Estimates, from a fitted model

# ML-estimated band gap energy [eV]; ML-estimated thermal conductivity [W/mK]; ML-estimated modulus of elasticity [GPa]; ML-estimated heat of formation [eV/atom]; ML-estimated static dielectric constant
Na2NiSe8Si3 | 1.8, 1.19, 30.0, -0.72, 9
KLu(MoS4)2 | 1.9, 1.68, 28.5, -0.99, 10
Sm0.03Er0.97TlS2 (R-3m) | 2.0, 1.16, 69, -1.66, 23
Ba5Ta2Sb2O15 | 4.1, 1.84, 172, -2.93, 21
CsPbBr1.91Cl1.09 | 2.5, 0.328, 20.6, -1.51, 24
Pt0.1Pd0.9S2 | 0.68, 33.5, 68, -0.28, 16
CsEuGeS4 | 1.8, 1.17, 31.5, -1.40, 10
K2NaFeCl6 (Fm-3m) | 2.2, 1.34, 26.8, -1.79, 7.4
EuV2BiS8 | 0.79, 1.15, 49.4, -0.98, 21
Al0.57In0.43As | 1.7, 7.4, 88, -0.46, 12
Cd0.4Zn0.6AgPS4 | 2.7, 0.84, 50, -0.50, 10
Cs2PdI5.61Cl0.39 | 1.1, 0.52, 14.2, -0.95, 9
Rb0.1Li0.9H4SeNO4 | 5.3, 0.95, 26.2, -0.98, 5.1
CaBr3 | 3.7, 1.21, 18.3, -1.89, 6.3
Cs4Ge0.08Pb0.92Br6 | 3.9, 0.278, 14.2, -1.75, 7.7
CuFe0.89Cr0.11O3 (Pnma) | 0.9, 5.5, 166, -1.25, 22
SrMg0.8Ba0.2ZnN2 | 2.1, 2.48, 135, -0.70, 18
LuAl3B4O12 | 7.3, 7.3, 249, -3.16, 10
RbAlSn2Se6 (R-3m) | 1.9, 0.63, 30.9, -0.80, 12
FeSi2(ON)2 | 3.0, 8.2, 188, -1.84, 8
Sr3AsSe4Br (P63mc) | 2.2, 0.70, 47.0, -1.67, 13
Na2TiO3 | 4.2, 2.85, 89, -2.68, 11
PbAs0.03P0.97Se (Pnna) | 0.8, 0.93, 49.1, -0.29, 44
Na2PdSe8 | 1.5, 1.02, 24.0, -0.43, 12
Ga0.4Si0.6 | 0.9, 9.2, 119, -0.02, 24
LiMg0.85Ni0.15H3 | 3.1, 4.72, 81, -0.30, 12
Ca2ZrO4 | 5.7, 4.23, 182, -3.58, 19
Zn3Tl2S4 | 2.5, 1.22, 51, -0.74, 20
Ga6Se7 | 2.1, 8.3, 50.0, -0.86, 10
Co1.3Ni0.7Te3O8 | 3.4, 1.63, 74, -1.20, 12
NaGa5S8 | 3.4, 1.97, 51, -1.02, 9
PrTaSb6S13 | 1.3, 0.69, 47.0, -0.64, 70